Predictions of a model fitted to DFT for known or invented materials (not calculations)

1. La3AlIn2S9 [C2/c, No. 15], Sn substitutional on Al (SnAl), under the most favorable growth conditions for the defect: ML-r2SCAN+rVV10 with HSE06 band edges (remark: further charges may be stable) midgap formation energy 0.43 eV
2. Bi2Se2S [C2/m, No. 12], Bi-site vacancy (VBi), under the most favorable growth conditions for the defect: ML-r2SCAN+rVV10 with HSE06 band edges (remark: further charges may be stable) midgap formation energy 1.20 eV
3. YVO4 [Cmcm, No. 63], Ti substitutional on vanadium (Ti_V), under the most favorable growth conditions for the defect: ML-r2SCAN with HSE06 band edges (remark: further charges may be stable) midgap formation energy 1.38 eV
4. MgGe2O5 [P-1], O vacancy, in the growth that favours it most: ML-r2SCAN with HSE06 band edges (remark: further charges may be stable) midgap formation energy 0.77 eV
5. Sn2GeOsS4 [P1], interstitial Ga, in the growth that favours it most: ML-r2SCAN+rVV10 with HSE06 band edges (remark: further charges may be stable) midgap formation energy 2.74 eV
6. Cd2SeS [P-4m2, No. 115], Cu substitutional on Cd (CuCd), under the most favorable growth conditions for the defect: ML-r2SCAN+rVV10 with HSE06 band edges (remark: further charges may be stable) midgap formation energy 0.58 eV
7. ZnSe [P63mc, No. 186], N substitutional on Se (NSe): an ML model of the study of a defect (r2SCAN, against HSE06's band edges) (remark: further charges may be stable) ΔE_f of the defect at midgap under optimal growth conditions for its formation 1.63 eV
8. α-Li5AlO4, Co substitutional on Al (CoAl), under the most favorable growth conditions for the defect: ML-r2SCAN with HSE06 band edges (remark: further charges may be stable) midgap formation energy 0.38 eV
9. Cd4Te2SeS [I-42m, No. 121], H interstitial defect (H_i): an ML model of the study of a defect (r2SCAN+rVV10, against HSE06's band edges) (remark: further charges may be stable) ΔE_f of the defect at midgap under optimal growth conditions for its formation 1.34 eV
10. Mg3Te2O [Cc, No. 9], Mg self-interstitial (Mg_i), under the most favorable growth conditions for the defect: ML-r2SCAN+rVV10 with HSE06 band edges (remark: further charges may be stable) midgap formation energy 0.70 eV
11. (H3O)LiTeO4 [P212121, No. 19], H-site vacancy (VH), under the most favorable growth conditions for the defect: ML-r2SCAN with HSE06 band edges (remark: further charges may be stable) midgap formation energy 0.91 eV
12. Sr2In2O5 [Ima2, No. 46], Li substitutional on Sr (LiSr), under the most favorable growth conditions for the defect: ML-r2SCAN with HSE06 band edges (remark: further charges may be stable) midgap formation energy 1.22 eV
13. Tl2S3 [Cmc21], interstitial S, in the growth that favours it most: ML-r2SCAN+rVV10 with HSE06 band edges (remark: further charges may be stable) midgap formation energy 0.55 eV
14. Zn2TeSe [R3m, No. 160], Li substitutional on Zn (LiZn): an ML model of the study of a defect (r2SCAN+rVV10, against HSE06's band edges) (remark: further charges may be stable) ΔE_f of the defect at midgap under optimal growth conditions for its formation -0.12 eV
15. BiSb3Te6 [R-3m, No. 166], H interstitial defect (H_i): an ML model of the study of a defect (r2SCAN+rVV10, against HSE06's band edges) (remark: further charges may be stable) ΔE_f of the defect at midgap under optimal growth conditions for its formation 1.69 eV
16. CuZnGaSe3 [Cm, No. 8], Li substitutional on Zn (LiZn), under the most favorable growth conditions for the defect: ML-r2SCAN with HSE06 band edges (remark: further charges may be stable) midgap formation energy -0.06 eV
17. KZn2(BO3)F2 [R32, No. 155], F-site vacancy (VF), under the most favorable growth conditions for the defect: ML-r2SCAN with HSE06 band edges (remark: further charges may be stable) midgap formation energy 0.26 eV
18. Ti2CoIrSb2 [P4/n, No. 85], Ni interstitial defect (Ni_i), under the most favorable growth conditions for the defect: ML-r2SCAN with HSE06 band edges (remark: further charges may be stable) midgap formation energy 1.53 eV
19. SrIn2S4 [P21/c, No. 14], P substitutional on S (PS), under the most favorable growth conditions for the defect: ML-r2SCAN with HSE06 band edges (remark: further charges may be stable) midgap formation energy 1.33 eV
20. GaAl3O6 [P-1, No. 2], Mg substitutional on Ga (MgGa), under the most favorable growth conditions for the defect: ML-r2SCAN with HSE06 band edges (remark: further charges may be stable) midgap formation energy 0.85 eV
21. AgHg2InS4 [Cm, No. 8], Na substitutional on Hg (NaHg): an ML model of the study of a defect (r2SCAN+rVV10, against HSE06's band edges) (remark: further charges may be stable) ΔE_f of the defect at midgap under optimal growth conditions for its formation 0.60 eV
22. CsLi11TaSb3S16 [P-1, No. 2], H interstitial defect (H_i), under the most favorable growth conditions for the defect: ML-r2SCAN+rVV10 with HSE06 band edges (remark: further charges may be stable) midgap formation energy 1.06 eV
23. YN [Fm-3m, No. 225], As substitutional on N (AsN), under the most favorable growth conditions for the defect: ML-r2SCAN with HSE06 band edges (remark: further charges may be stable) midgap formation energy 2.65 eV
24. C5H6O4Zn [Pnma, No. 62], Zn-on-C antisite (ZnC), under the most favorable growth conditions for the defect: ML-r2SCAN with HSE06 band edges (remark: further charges may be stable) midgap formation energy 2.82 eV
25. Bi4Si3O12 [I-43d], interstitial H: an ML model of the study of a defect (r2SCAN, against HSE06's band edges) (remark: further charges may be stable) ΔE_f of the defect at midgap under optimal growth conditions for its formation 1.06 eV
26. SrNb2O4 [Pbcm], Ga on Sr's site: an ML model of the study of a defect (r2SCAN, against HSE06's band edges) (remark: further charges may be stable) ΔE_f of the defect at midgap under optimal growth conditions for its formation 1.27 eV
27. Cs3InBi2 [Ibam, No. 72], Zn substitutional on In (ZnIn): an ML model of the study of a defect (r2SCAN, against HSE06's band edges) (remark: further charges may be stable) ΔE_f of the defect at midgap under optimal growth conditions for its formation 0.42 eV
28. Cu2CdSiTe2Se2 [Fmm2, No. 42], Mg substitutional on Cu (MgCu), under the most favorable growth conditions for the defect: ML-r2SCAN+rVV10 with HSE06 band edges (remark: further charges may be stable) midgap formation energy 0.94 eV
29. La4Al2O9 [P21/c, No. 14], N substitutional on O (NO), under the most favorable growth conditions for the defect: ML-r2SCAN with HSE06 band edges (remark: further charges may be stable) midgap formation energy 1.52 eV
30. SrMgF4 [Cmc21, No. 36], W substitutional on Mg (WMg), under the most favorable growth conditions for the defect: ML-r2SCAN with HSE06 band edges (remark: further charges may be stable) midgap formation energy -0.25 eV
31. hexagonal SrAl2O4 [P63, No. 173], Sr self-interstitial (Sr_i), under the most favorable growth conditions for the defect: ML-r2SCAN with HSE06 band edges (remark: further charges may be stable) midgap formation energy -1.39 eV
32. Be2Ge2As3P [C2, No. 5], Ge-site vacancy (VGe), under the most favorable growth conditions for the defect: ML-r2SCAN with HSE06 band edges (remark: further charges may be stable) midgap formation energy 1.94 eV